Estimates, from a fitted model

# ML-estimated volume per atom [Å³]; ML-estimated formation enthalpy [eV/atom]
Rb₈U₃AlO₄ = 34.3 -1.16
CeUSb = 28.9 -0.78
Cs₂Th₃W₇O₃₈ = 17.55 -2.11
RbSr₂U = 52.5 0.12
K2PoBr6 = 35.0 -1.20
NpH2CO3F3 = 11.72 -2.35
BSeU [P4/nmm] = 17.59 -1.07
ThCo0.5Si0.5 = 22.5 -0.65